## (001) NbSi<sub>4</sub>H<sub>3</sub> surface (P-1)
ML-r2SCAN results
work function φ: 4.31 eV

## (100) MgRhIrZn surface (F-43m)
ML-r2SCAN results
work function φ: 4.08 eV

## (02-21) Co<sub>3</sub>Cu<sub>2</sub> surface (R-3m)
ML-r2SCAN results
work function φ: 4.69 eV

## (011) SrPt<sub>2</sub>Al<sub>5</sub> surface (Immm)
ML-r2SCAN results
work function φ: 2.97 eV

## (11-20) La<sub>19</sub>Mg<sub>3</sub>NiAgGe<sub>8</sub> surface (R-3m)
ML-r2SCAN results
work function φ: 2.83 eV

## HfTi4Bi (C2/m), (010) surface
ML-r²SCAN+rVV10 results
work function φ: 3.99 eV

## TlZn2Ga2Te3Pt3 (Cmmm), (131) surface
ML-r²SCAN+rVV10 results
work function φ: 4.49 eV

## (11-20) Sr<sub>3</sub>AtO<sub>6</sub> surface (R-3)
ML-r2SCAN results
work function φ: 3.61 eV

## (310) HfCu<sub>3</sub>B surface (Pm-3m)
ML-PBEsol results
work function φ: 4.33 eV

## (121) CrHf<sub>7</sub>N<sub>4</sub> surface (Pm)
ML-r2SCAN results
work function φ: 3.73 eV

## (120) HfTiPt<sub>2</sub> surface (Amm2)
ML-r²SCAN+rVV10 results
work function φ: 4.20 eV

## HfCo2As2 (P-3m1), (01-11) surface
ML-r2SCAN results
work function φ: 4.31 eV